Estimates, from a fitted model

For each compound: ML-estimated bandgap [electron-volts]; ML-estimated thermal conductivity [W/m·K]; ML-estimated volume per atom [Å^3]; ML-estimated bulk modulus K [GPa]; ML-estimated dielectric constant
CuAgS₁.₉₅Se₀.₀₅ is 1.01 0.62 18.77 64 12.3
perovskite TmRhO₃ is 1.84 4.4 11.10 202 14.7
Ba₀.₀₂Ca₀.₉₈O is 6.78 15 14.10 111 12.4
Pr₆S₄Br₀.₈Cl₀.₂N₃ (Pnma, #62) is 2.11 1.6 22.5 71 18.4
Ag8SiSe6 (Pmn21) is 1.09 0.25 22.0 47.2 13.9
KBi is 0.20 4.2 39.1 16.6 13.3
Si₆Bi₀.₀₂As₀.₉₈ is 0.94 14 20.2 82 12.6
InO₆Os₀.₁₅Sb₀.₈₅Sr₂ is 2.96 2.8 13.25 155 16.1
RbSc(SO4)2 (P-3m1) is 5.88 2.7 15.04 27.6 7.5
CuGa₀.₈₅In₀.₁₅Te₂ is 1.25 4.1 27.3 49.1 12.1
Ca₀.₈₅Sr₀.₁₅O (Fm3̄m, #225) is 6.42 8 14.36 109 12.7
H₃MoClO₄ is 3.68 2.0 12.78 20.8 6.3
KC₁.₆N₆.₄ is 4.48 2.8 13.87 19.3 5.3
NaNb₂AsS₁₀ is 1.75 1.4 22.6 24.1 9.6
Cs₂AgAs₃O₆ is 3.05 0.9 20.5 23.3 8.4
EuY2O4 is 2.74 2.9 14.83 127 16.8
Rb₆Dy₂₁Se₃₄Cl is 1.85 1.3 29.2 41.6 13.4
MgIn₂MnO₆ is 2.15 3.4 10.73 184 19.4
SbSI₀.₉₅Br₀.₀₅ is 1.92 0.9 29.5 20.0 55
RbCaSb is 1.56 1.7 39.7 21.9 10.5
LaFe₂H₇Pd is 1.42 4.3 9.18 71 16.8
La₀.₉Ce₀.₁P₃O₉ is 7.69 3.2 13.76 66 6.9
Si₀.₂₇Sn₀.₇₃O₂ is 4.31 28 10.96 219 12.3
Zn₀.₆₈Cd₀.₁₂Ga₂.₁Ag₀.₁Te₄ is 1.41 1.8 30.2 35.4 11.9
TeS is 1.38 1.9 27.7 17.0 18.6
K₂ZnO₂ is 3.73 2.5 17.80 48.4 8.8
KCdAs is 0.43 2.5 27.7 31.3 13.9
K2ZrTeO6 is 3.66 6.4 13.11 149 20.5
Mn₃Te₂Br₂ is 2.47 1.3 27.9 23.2 11.6
Rb₂KTmCl₆ is 6.76 1.0 32.5 18.0 6.4
KRb₂Fe₃Cl₁₁ is 2.39 1.2 27.9 14.7 6.8
BiSmGeS₄ is 1.68 0.76 24.1 44.4 24.9